Predictions of a model fitted to DFT for real and hypothetical materials

According to ML-r²SCAN+U, CuMg2(PO4)2 [P21/c] (at 300 K) has a median lifetime of heat-carrying phonons of 12.9 ps. At the ML-r²SCAN+rVV10 level, La2Sc3Br6Cl9 [R-3] (temperature: 300 K) shows a median lifetime of heat-carrying phonons of 5.4 ps. At the ML-r²SCAN+rVV10 level, Mg4MnTeSe4 [P-42m] (at 300 K) shows a median lifetime of heat-carrying phonons of 51 ps. According to ML-r2SCAN, Cs3AcV2O8 [P-3m1] (temperature: 300 K) has a median lifetime of heat-carrying phonons of 1.83 ps.